Surrogate-model predictions

{"compound": "monoclinic HfO2", "space_group": "P21/c", "system": "Te–C complex (Te_O–C_Hf)", "method": "ML-estimated hybrid DFT (HSE06)", "remark": "shallow levels aren't counted", "E(6+/4+) - E_VBM [eV]": 0.86}
{"compound": "theta-Al2O3", "system": "Nb–N complex (Nb_Al–N_O)", "method": "ML-predicted hybrid DFT (HSE06)", "remark": "shallow levels aren't counted", "E(3+/2+) - E_VBM [eV]": 0.19}